Estimates for ideal, clean interfaces

NdCd(110) on Pd₄Se(100) by surrogate r²SCAN+rVV10 -> separation work 3.58 J/m2
Pm-3m YMg(110) on Pnma LaYO3(110) by surrogate r²SCAN+rVV10 (remark: this method failed a lab check: work of separation) -> separation work 1.6 J/m2